ML-DFT (r2SCAN) gives Ta3Ni7As4 [C2/m] a resistivity × MFP, worst axis of 30 ×10⁻¹⁶ Ω m².

ML-DFT (r2SCAN) gives La2IrPt3Si4 [P-4m2] a resistivity × MFP, worst axis of 54 ×10⁻¹⁶ Ω m².

ML-DFT (r2SCAN) gives LuCuAl4 [I4/mmm] a resistivity × MFP, worst axis of 29 ×10⁻¹⁶ Ω m².

ML-DFT (r2SCAN) gives Ni3IrZn4 [P4/mmm] a resistivity × MFP, worst axis of 15 ×10⁻¹⁶ Ω m².